Machine-learning estimates for materials that may not exist (not calculations):

Crystal; Method; Remark; Electron injection barrier [eV]
P21/m Nb2Se3(10-1) on Imma Zn2SnO4(010) [spinel (110)]; ML-r²SCAN+rVV10 with HSE06 band edges; this method failed a lab check; 0.49
Fm-3m Pt(100) on P42/mnm MgSb2O6(101); ML-r²SCAN+rVV10 with HSE06 band edges; this method failed a lab check; 0.68
H-phase Ti₂AlN(0001)/1:2 ordered perovskite Ba₃MgNb₂O₉(112̄0) interface; ML-r²SCAN+rVV10 with HSE06 band edges; this method failed a lab check; 0.19
cubic NbN(100)/cubic BP(110) interface; ML-r²SCAN+rVV10 with HSE06 band edges; this method failed a lab check; 1.45
antiperovskite Ti₃AlC(100)/rhombohedral CdCl₂(0001) interface; ML-r²SCAN+rVV10 with HSE06 band edges; this method failed a lab check; 0.33
C11b TaNi₂(001)/monoclinic BiScO₃(010) interface; ML-r²SCAN+rVV10 with HSE06 band edges; this method failed a lab check; 0.86
cubic Ir(110)/Nowotny–Juza LiZnN(110) interface; ML-r²SCAN+rVV10 with HSE06 band edges; this method failed a lab check; 0.55
tetragonal ZrSiS(001)/monoclinic TiS₃(001) interface; ML-r²SCAN+rVV10 with HSE06 band edges; this method failed a lab check; 0.26
hexagonal YSi₂(101̄1)/palmierite-type Ba₃P₂O₈(0001) interface; ML-r²SCAN+rVV10 with HSE06 band edges; this method failed a lab check; 4.14
Fd-3m SrPd2(110) on P63/mmc MoS2(0001); ML-r²SCAN+rVV10 with HSE06 band edges; this method failed a lab check; 0.47
cubic ZrMo₂(111)/fluorite-type RaF₂(111) interface; ML-r²SCAN+rVV10 with HSE06 band edges; this method failed a lab check; 1.71
P63/mmc Hf(10-10) on Fd-3m Ge(111), fit 4; ML-r²SCAN+rVV10 with HSE06 band edges; this method failed a lab check; 0.48